Estimated by a model fitted to DFT

At the ML-predicted HSE06 level, the P-on-Si substitution and the V_C defect side by side in 4H-SiC in P63mc (remark: shallow levels aren't counted) shows a transition level above valence band (0/-1) of 2.29 eV.

At the surrogate HSE06 level, W on Zr's site next to interstitial Co in m-ZrO2 (remark: shallow levels aren't counted) shows a E(0/-1) − E_VBM of 4.51 eV.

According to ML-estimated HSE06, substitutional indium on the carbon sublattice paired with substitutional magnesium on the carbon sublattice in diamond (remark: shallow levels aren't counted) has a 0/-1 charge-state transition energy above the VBM of 2.18 eV.

According to ML-predicted HSE06, the N_Si substitutional defect and Fe at an interstitial site on neighbouring sites in silicon (remark: shallow levels aren't counted) has a +1/0 thermodynamic level (from VBM) of 0.44 eV.

According to ML-estimated HSE06, interstitial K directly beside substitutional Sr on the Hf site in polar orthorhombic HfO2 (remark: shallow levels aren't counted) has a thermodynamic charge transition level (+1/-1) from the valence band of 1.09 eV.

At the surrogate HSE06 level, a nearest-neighbor pair of Ni at a Ga site and Fe at a Ga site in β-Ga2O3 (remark: shallow levels aren't counted) shows a transition level above valence band (+2/+1) of 0.34 eV.

According to surrogate HSE06, a complex of substitutional Zn on the Si sublattice and an O vacancy in α-quartz SiO2 (remark: shallow levels aren't counted) has a transition level above valence band (-1/-2) of 5.16 eV.

According to estimated HSE06, substitutional Sn on the Al site with one H atom in an interstitial position as its nearest neighbour in θ-Al2O3 (remark: shallow levels aren't counted) has a thermodynamic charge transition level (0/-2) from the valence band of 5.95 eV.

At the ML-HSE06 level, the Ca_La-Cl_i complex in rhombohedral perovskite LaAlO3 (remark: shallow levels aren't counted) shows a location of ε(0/-1) above the valence band edge of 2.3 eV.

At the ML-predicted HSE06 level, a complex of barium replacing a lanthanum atom and substitutional silicon on the oxygen sublattice in hexagonal La2O3 (remark: shallow levels aren't counted) shows a transition level above valence band (-2/-3) of 3.97 eV.

According to ML-estimated HSE06, Zr at a Ga site beside Ga at an O site in crystalline InGaZnO4, with Ga and Zn ordered in rows (remark: shallow levels aren't counted) has a ε(+1/0) above the valence band maximum of 2.09 eV.

At the ML-predicted HSE06 level, strontium replacing a hafnium atom beside oxygen in place of one hafnium atom in HfZrO4 in Pc (an ordered alloy) (remark: shallow levels aren't counted) shows a thermodynamic -3/-4 level above the valence band of 3.53 eV.